Estimates, from a fitted model

ML-estimated band gap [eV]:
Si0.94Ru0.06Cl4 is 3.34
CdHSCl is 3.73
Ta2MnS6 is 1.07
HoYbO3 is 4.44
BaAl₂Fe₂S₇ is 1.41
Sb1.96Ta0.04O3 is 3.11
NaLuMo₂O₈ is 3.92
TlInTe2.9B0.1 is 0.84
K₄Re₂H₁₀O is 3.93
LiGe₃H₆O₄F [Pnma, no. 62] is 5.07
Zn₁.₆₇Be₀.₃₃AsHO₅ is 4.39
ZrSe1.96S0.04 [P-3m1] is 1.12
Cs₄GeS₄ is 3.23
Rb3BSe3 [P21/c] is 2.87
Be₂V₀.₆P₁.₄O₇ is 3.22
NdAgOS [P4/nmm, no. 129] is 2.51